1. Sr<sub>2</sub>Al<sub>12</sub>Cu<sub>2</sub>As<sub>11</sub>P<sub>3</sub> (space group R-3), H at an interstitial site (H<sub>i</sub>): an ML model of the study of a defect (r²SCAN, against HSE06's band edges) (remark: further charges may be stable) defect formation energy (DFE) with E<sub>F</sub> at the center of the band gap, under defect-favoring growth conditions 1.21 eV
2. half-Heusler LiCdSb: ML-r2SCAN meta-GGA (remark: without LO-TO splitting) highest optical phonon frequency at Γ 245 cm^-1